{"compound": "IrCaBaRaO6", "space_group": "F-43m", "system": "at 300 K", "method": "ML-r2SCAN", "median speed (heat carriers) [km/s]": 2.27}